Estimates, from a fitted model

Table. ML-estimated Debye temperature [K].
S2Ru5B4 | 427
KCoSb | 185
SrGa0.4In0.6Ge | 238
HoGaSn3 | 210
Na1.24Rb0.76 | 103
Ni4Sb12Br (Im-3) | 254
YLiTe2 | 213
Ta0.88Zr0.12 | 242
Ni0.2Nd0.8Ag0.4Te2 | 184
Mn2BiFeO6 | 405
Tl5S3 | 103
LaGaP | 310
Ni6Co6C | 425
Zr4Ni2O | 266
Mn3Ge4W2 | 394
CuGa | 344
SrAs2C2O2 | 238
LaIn2Pd2 | 175
As2In0.6Rh2.4S2 | 370
NaTl3Ru4O12 | 344
Ti2FeSn2Pt | 318